Learned estimates of DFT results for possibly hypothetical materials (not first-principles results)

trimolybdenum silicide/aluminum nitride (0001) by ML-r2SCAN with HSE06 band edges (remark: this method failed a lab check) → E_c − E_F at the interface 2.43 eV
Zr2Ni on InGaAs2(110) by ML-r2SCAN with HSE06 band edges (remark: this method failed a lab check) → E_c − E_F at the interface -0.13 eV
NbNi3/cadmium sulfide (000-1) by ML-r2SCAN with HSE06 band edges (remark: this method failed a lab check) → E_c − E_F at the interface 0.49 eV
pentavanadium trisilicide/diamond(110) by ML-r2SCAN with HSE06 band edges (remark: this method failed a lab check) → E_c − E_F at the interface 4.30 eV
VPd2/zinc oxide (0001) by ML-r2SCAN with HSE06 band edges (remark: this method failed a lab check) → E_c − E_F at the interface -0.66 eV
ScNi2/InGaAs2(001) by ML-r2SCAN with HSE06 band edges (remark: this method failed a lab check) → E_c − E_F at the interface -0.26 eV
Zr3In/aluminum nitride (000-1) by ML-r2SCAN with HSE06 band edges (remark: this method failed a lab check) → E_c − E_F at the interface 0.69 eV
TiCu2Al/H-terminated diamond(110) by ML-r2SCAN with HSE06 band edges (remark: this method failed a lab check) → E_c − E_F at the interface 4.91 eV
OsO2 on Ge(001) by ML-r2SCAN with HSE06 band edges (remark: this method failed a lab check) → E_c − E_F at the interface 0.47 eV
TaPt3/aluminum nitride (0001) by ML-r2SCAN with HSE06 band edges (remark: this method failed a lab check) → E_c − E_F at the interface 3.05 eV
purple plague/AlGaN2(0001) by ML-r2SCAN with HSE06 band edges (remark: this method failed a lab check) → E_c − E_F at the interface 1.19 eV
YSn3/β-Ga2O3(100) by ML-r2SCAN with HSE06 band edges (remark: this method failed a lab check) → E_c − E_F at the interface 0.28 eV